Values estimated by a neural network for known or invented materials (not first-principles results).

[ML-r2SCAN meta-GGA] amorphous SiO2/HfO2 with an oxide layer of 50% Nb and 50% Y (remark: a learned potential made the glass; this method failed a lab check; the HfO2 is largely crystalline): threshold voltage shift ΔVth = -0.198 V
[ML-r2SCAN meta-GGA] a-SiO2/a-HfO2 interface with Ta–Al oxide interlayer (cation ratio 75:25) (remark: a learned potential made the glass; this method failed a lab check; the HfO2 is largely crystalline): threshold voltage shift ΔVth = -0.032 V
[ML-r2SCAN meta-GGA] a-SiO2/a-HfO2 interface with Ca–Zr oxide interlayer (cation ratio 75:25) (remark: a learned potential made the glass; this method failed a lab check; the HfO2 is largely crystalline): threshold voltage shift ΔVth = -0.691 V
[ML-r2SCAN meta-GGA] a-SiO2/a-HfO2 interface with Mo–V oxide interlayer (cation ratio 50:50) (remark: a learned potential made the glass; this method failed a lab check; the HfO2 is largely crystalline): threshold voltage shift ΔVth = -0.246 V
[ML-r2SCAN meta-GGA] a-SiO2/a-HfO2 interface with Ge–Mo oxide interlayer (cation ratio 75:25) (remark: a learned potential made the glass; this method failed a lab check; the HfO2 is largely crystalline): threshold voltage shift ΔVth = -0.145 V
[ML-r2SCAN meta-GGA] amorphous SiO2/HfO2 with an oxide layer of Tm, at 3.6×10¹⁴ cations/cm² (remark: a learned potential made the glass; this method failed a lab check; the HfO2 is largely crystalline): threshold voltage shift ΔVth = -0.244 V
[ML-r2SCAN meta-GGA] amorphous SiO2/HfO2 with an oxide layer of 75% Gd and 25% Ac (remark: a learned potential made the glass; this method failed a lab check; the HfO2 is largely crystalline): threshold voltage shift ΔVth = -0.498 V
[ML-r2SCAN meta-GGA] amorphous SiO2/HfO2 with an oxide layer of 75% Pb and 25% Y (remark: a learned potential made the glass; this method failed a lab check; the HfO2 is largely crystalline): threshold voltage shift ΔVth = -0.797 V
[ML-r2SCAN meta-GGA] amorphous SiO2/HfO2 interface with 3.6×10¹⁴ cations per cm² (50% In, 50% Y) added as an oxide layer (remark: a learned potential made the glass; this method failed a lab check; the HfO2 is largely crystalline): threshold voltage shift ΔVth = -0.263 V
[ML-r2SCAN meta-GGA] a-SiO2/a-HfO2 interface with Sr–Mg oxide interlayer (cation ratio 75:25) (remark: a learned potential made the glass; this method failed a lab check; the HfO2 is largely crystalline): threshold voltage shift ΔVth = -1.007 V
[ML-r2SCAN meta-GGA] a-SiO2/a-HfO2 interface with Ge–Pa oxide interlayer (cation ratio 75:25) (remark: a learned potential made the glass; this method failed a lab check; the HfO2 is largely crystalline): threshold voltage shift ΔVth = -0.129 V
[ML-r2SCAN meta-GGA] a-SiO2/a-HfO2 interface with Ho–Th oxide interlayer (cation ratio 50:50) (remark: a learned potential made the glass; this method failed a lab check; the HfO2 is largely crystalline): threshold voltage shift ΔVth = -0.347 V
[ML-r2SCAN meta-GGA] a-SiO2/a-HfO2 interface with In–W oxide interlayer (cation ratio 75:25) (remark: a learned potential made the glass; this method failed a lab check; the HfO2 is largely crystalline): threshold voltage shift ΔVth = -0.166 V
[ML-r2SCAN meta-GGA] amorphous SiO2/HfO2 with an oxide layer of 50% Sm and 50% Sr (remark: a learned potential made the glass; this method failed a lab check; the HfO2 is largely crystalline): threshold voltage shift ΔVth = -0.892 V
[ML-r2SCAN meta-GGA] amorphous SiO2/HfO2 with an oxide layer of 75% Yb and 25% Mg (remark: a learned potential made the glass; this method failed a lab check; the HfO2 is largely crystalline): threshold voltage shift ΔVth = -0.289 V
[ML-r2SCAN meta-GGA] amorphous SiO2/HfO2 with an oxide layer of 50% Eu and 50% Rb (remark: a learned potential made the glass; this method failed a lab check; the HfO2 is largely crystalline): threshold voltage shift ΔVth = -1.302 V
[ML-r2SCAN meta-GGA] a-SiO2/a-HfO2 interface with Pm–Dy oxide interlayer (cation ratio 75:25) (remark: a learned potential made the glass; this method failed a lab check; the HfO2 is largely crystalline): threshold voltage shift ΔVth = -0.515 V
[ML-r2SCAN meta-GGA] a-SiO2/a-HfO2 interface with Ba–La oxide interlayer (cation ratio 50:50) (remark: a learned potential made the glass; this method failed a lab check; the HfO2 is largely crystalline): threshold voltage shift ΔVth = -1.063 V
[ML-r2SCAN meta-GGA] a-SiO2/a-HfO2 interface with Ag–Sr oxide interlayer (cation ratio 75:25) (remark: a learned potential made the glass; this method failed a lab check; the HfO2 is largely crystalline): threshold voltage shift ΔVth = -1.058 V
[ML-r2SCAN meta-GGA] amorphous SiO2/HfO2 with an oxide layer of 50% Tb and 50% V (remark: a learned potential made the glass; this method failed a lab check; the HfO2 is largely crystalline): threshold voltage shift ΔVth = -0.234 V
[ML-r2SCAN meta-GGA] stack with Ho oxide between amorphous SiO2 and amorphous HfO2 at a coverage of 10.9×10¹⁴ cations/cm² (remark: a learned potential made the glass; this method failed a lab check; the HfO2 is largely crystalline): threshold voltage shift ΔVth = -0.340 V
[ML-r2SCAN meta-GGA] a-SiO2/a-HfO2 interface with Al–Tl oxide interlayer (cation ratio 50:50) (remark: a learned potential made the glass; this method failed a lab check; the HfO2 is largely crystalline): threshold voltage shift ΔVth = -0.729 V
[ML-r2SCAN meta-GGA] amorphous SiO2/HfO2 with an oxide layer of 75% B and 25% Tm (remark: a learned potential made the glass; this method failed a lab check; the HfO2 is largely crystalline): threshold voltage shift ΔVth = -0.189 V
[ML-r2SCAN meta-GGA] a-SiO2/a-HfO2 interface with Be–Po oxide interlayer (cation ratio 75:25) (remark: a learned potential made the glass; this method failed a lab check; the HfO2 is largely crystalline): threshold voltage shift ΔVth = -0.409 V
[ML-r2SCAN meta-GGA] amorphous SiO2/HfO2 stack with a layer of protactinium oxide (remark: a learned potential made the glass; this method failed a lab check; the HfO2 is largely crystalline): threshold voltage shift ΔVth = -0.213 V
[ML-r2SCAN meta-GGA] a-SiO2/a-HfO2 interface with Ag–Al oxide interlayer (cation ratio 75:25) (remark: a learned potential made the glass; this method failed a lab check; the HfO2 is largely crystalline): threshold voltage shift ΔVth = -0.799 V
[ML-r2SCAN meta-GGA] a-SiO2/a-HfO2 interface with Mo–Te oxide interlayer (cation ratio 75:25) (remark: a learned potential made the glass; this method failed a lab check; the HfO2 is largely crystalline): threshold voltage shift ΔVth = -0.489 V
[ML-r2SCAN meta-GGA] amorphous SiO2/HfO2 with an oxide layer of 50% Mg and 50% In (remark: a learned potential made the glass; this method failed a lab check; the HfO2 is largely crystalline): threshold voltage shift ΔVth = -0.265 V
[ML-r2SCAN meta-GGA] a-SiO2/a-HfO2 interface with Li–Rb oxide interlayer (cation ratio 75:25) (remark: a learned potential made the glass; this method failed a lab check; the HfO2 is largely crystalline): threshold voltage shift ΔVth = -1.323 V
[ML-r2SCAN meta-GGA] a-SiO2/a-HfO2 interface with Ge–B oxide interlayer (cation ratio 75:25) (remark: a learned potential made the glass; this method failed a lab check; the HfO2 is largely crystalline): threshold voltage shift ΔVth = -0.106 V
[ML-r2SCAN meta-GGA] a-SiO2/a-HfO2 interface with Pr–Ti oxide interlayer (cation ratio 75:25) (remark: a learned potential made the glass; this method failed a lab check; the HfO2 is largely crystalline): threshold voltage shift ΔVth = -0.460 V
[ML-r2SCAN meta-GGA] amorphous SiO2/HfO2 with an oxide layer of 75% Nd and 25% Sr (remark: a learned potential made the glass; this method failed a lab check; the HfO2 is largely crystalline): threshold voltage shift ΔVth = -0.774 V